Machine-learning estimates (not calculations):

| compound | symmetry | case | functional | surface energy [J/m²] |
|---|---|---|---|---|
| Sc$_{2}$Zn$_{3}$O$_{6}$(041) slab | #63 | - | ML-r2SCAN meta-GGA | 1.02 |
| Ti$_{3}$Cs$_{2}$Se$_{3}$(010) slab | #14 | - | ML-r2SCAN+rVV10 | 0.26 |
| Sr2RuCd | P21/m | (10-1) surface | ML-r2SCAN meta-GGA | 0.49 |
| AgNiMo(110) slab | #74 | - | ML-r2SCAN meta-GGA | 1.79 |
| Pt$_{3}$Ir$_{4}$C$_{3}$(332) slab | #229 | - | ML-r2SCAN meta-GGA | 1.49 |
| SrNi3Ti5 | P21/m | (12-1) surface | ML-r2SCAN meta-GGA | 1.43 |
| Cd$_{3}$Tc$_{2}$N(0001) slab | #187 | - | ML-r2SCAN meta-GGA | 0.66 |
| SnInAg$_{2}$Pt$_{2}$(0001) slab | #156 | - | ML-r2SCAN+rVV10 | 1.08 |
| Ga$_{3}$AgSe$_{6}$(011) slab | #5 | - | ML-r2SCAN+D4 | 0.34 |
| NiTiGe(201) slab | #62 | - | ML-r2SCAN meta-GGA | 2.11 |
| Sr2TeGe3 | Pnma | (210) surface | ML-r2SCAN meta-GGA | 0.46 |
| Li2YBe2CuI10 | Pmn21 | (120) surface | ML-r2SCAN+rVV10 | 0.19 |
| In$_{3}$Al$_{12}$Sr$_{3}$O$_{16}$(-111) slab | #2 | - | ML-r2SCAN meta-GGA | 1.02 |
| CWS$_{2}$F$_{5}$(01-1) slab | #2 | - | ML-r2SCAN+rVV10 | 0.15 |
| Sn$_{4}$CrCa$_{23}$O$_{32}$(010) slab | #10 | - | ML-r2SCAN meta-GGA | 0.75 |
| Mn$_{9}$Sb$_{6}$OSe$_{2}$(31-1) slab | #8 | - | ML-r2SCAN meta-GGA | 0.44 |
| MgAl6TiO12 | P-1 | (10-1) surface | ML-r2SCAN meta-GGA | 1.59 |
| platinum silicide (PtSi) | #194 | (10-12) surface plane | ML-r2SCAN meta-GGA | 1.19 |
| Ta$_{2}$Hf$_{4}$RbN$_{9}$(201) slab | #65 | - | ML-r2SCAN meta-GGA | 1.12 |
| Os$_{2}$YSiC(110) slab | #63 | - | ML-r2SCAN+rVV10 | 2.52 |
| Hf$_{5}$Sc$_{4}$N$_{10}$(20-3) slab | #12 | - | ML-r2SCAN meta-GGA | 1.44 |
| Y3MgN2 | P63/mmc | (0001) surface | ML-r2SCAN meta-GGA | 1.00 |
| strontium metaniobate (SrNb$_{2}$O$_{6}$) | #55 | (011) surface plane | ML-r2SCAN meta-GGA | 0.94 |
| Ba$_{2}$Cs$_{2}$TeO$_{6}$(0001) slab | #148 | - | ML-r2SCAN meta-GGA | 0.23 |